# Properties predicted by machine learning for materials that may not exist (not calculations)

[ML-RPBE] (131)-oriented Co₃FeB₂ surface in Fmm2: *OH adsorption energy ΔE from RPBE = -0.41 eV
[ML-RPBE] (001)-oriented LaCdAg₂Te₄ surface in I4̄2m: RPBE ΔE_ads(*H) = 0.38 eV
[an ML model of the study of adsorption in HSE06 (starting from r2SCAN's structures)] (021)-oriented Ti₃YbN₄ surface in Cmmm: O adsorption energy (HSE06) = -0.43 eV
[ML-RPBE] (110)-oriented Cr₂SbP surface in Pmn2₁: *CO adsorption energy ΔE from RPBE = -1.20 eV
[ML-RPBE] (001)-oriented Fe₁₃Ge₂ surface in P1̄: RPBE ΔE_ads(*O) = -0.51 eV
[ML-RPBE] (011̄)-oriented VMgCuCaSe₄ surface in P1̄: RPBE ΔE_ads(*H) = 0.47 eV
[ML-RPBE] (100)-oriented Ga₂CuNiLa surface in P4/nmm: *CO adsorption energy ΔE from RPBE = -1.53 eV
[an ML model of the study of adsorption in HSE06+D4 (starting from r2SCAN's structures)] ThTi12In3Au4 in R3m, (0001) surface: HSE06+D4 adsorption energy of hydrogen = -1.25 eV
[ML-RPBE] (112̄1)-oriented Si₆PtGa₂ surface in P6̄2m: *OH adsorption energy ΔE from RPBE = -1.02 eV
[ML-RPBE] (100)-oriented HfC surface in Fm3̄m: *OH adsorption energy ΔE from RPBE = 0.00 eV
[ML-r2SCAN] (0001)-oriented Be₃Ga surface in R3̄m: CO adsorption energy (r2SCAN) = -1.07 eV
[an ML model of the study of adsorption in HSE06+D4 (starting from r2SCAN's structures)] (111)-oriented Pt₃Cu₁₃ surface in Amm2: ΔE_ads(CH₃) at the HSE06-D4 level = 0.50 eV
[an ML model of the study of adsorption in HSE06+D4 (starting from r2SCAN's structures)] (100)-oriented Zr₅GeSb₂ surface in I4/mcm: HSE06+D4 adsorption energy of hydrogen = -1.37 eV
[ML-RPBE] Ho2FeSe4 in Ibam, (010) surface: RPBE ΔE_ads(*C) = 4.29 eV
[ML-r2SCAN] Nb16Si4Sb8PdRh in C2221, (130) surface: C adsorption energy (r2SCAN) = 1.49 eV
[ML-RPBE] (112̄0)-oriented ZrMnSe₃ surface in R3c: RPBE ΔE_ads(*C) = 4.00 eV
[ML-r2SCAN] Cu2HgSnTe4 in I-4, (100) surface: Cl adsorption energy (r2SCAN) = -0.71 eV
[ML-RPBE] Zn2Pt2O7 in Fd-3m, (100) surface: RPBE ΔE_ads(*N) = 1.30 eV
[an ML model of the study of adsorption in HSE06 (starting from r2SCAN's structures)] (011̄)-oriented W₃S₄ surface in P1̄: CO adsorption energy (HSE06) = -1.10 eV
[an ML model of the study of adsorption in HSE06+D4 (starting from r2SCAN's structures)] CdCaHfSe4 in Pnma, (001) surface: ΔE_ads(CO) at the HSE06-D4 level = -0.66 eV
[an ML model of the study of adsorption in HSE06+D4 (starting from r2SCAN's structures)] (102)-oriented MgCdPo₂ surface in I4̄2d: HSE06+D4 adsorption energy of hydrogen = 1.23 eV
[ML-RPBE] (301)-oriented Ga₅Nb₂ surface in P4/mbm: *CO adsorption energy ΔE from RPBE = -1.67 eV
[ML-r2SCAN] (013)-oriented Ag₅CuSc₆ surface in Immm: N adsorption energy (r2SCAN) = -2.56 eV
[an ML model of the study of adsorption in HSE06 (starting from r2SCAN's structures)] (114)-oriented Pd₂LaSi₂ surface in I4/mmm: CO adsorption energy (HSE06) = -1.08 eV
[an ML model of the study of adsorption in HSE06 (starting from r2SCAN's structures)] (010)-oriented Ga₂Fe₆B surface in Pnnm: CO adsorption energy (HSE06) = -1.45 eV
[ML-RPBE] (110)-oriented Tc₄TaZr₂C₃ surface in I4/mmm: RPBE ΔE_ads(*N) = -1.64 eV
[ML-r2SCAN] (001)-oriented BeFe₂Pt₂ surface in I4/mmm: H adsorption energy (r2SCAN) = -0.31 eV
[an ML model of the study of adsorption in HSE06 (starting from r2SCAN's structures)] (100)-oriented Sc₂PbSe₄ surface in Pnma: CO adsorption energy (HSE06) = -0.33 eV
[ML-RPBE] (101)-oriented Be₃Cu surface in P4̄m2: *COOH adsorption energy ΔE from RPBE = -1.38 eV
[ML-RPBE] (130)-oriented Ta₃SiC surface in Cmcm: RPBE ΔE_ads(*S) = -2.22 eV
[ML-r2SCAN] (111̄)-oriented BeFe₂Dy₂ surface in C2/c: C adsorption energy (r2SCAN) = 1.02 eV
[an ML model of the study of adsorption in HSE06+D4 (starting from r2SCAN's structures)] (0001)-oriented PdCu₂Te₃ surface in P6₃/mmc: HSE06+D4 adsorption energy of hydrogen = 0.18 eV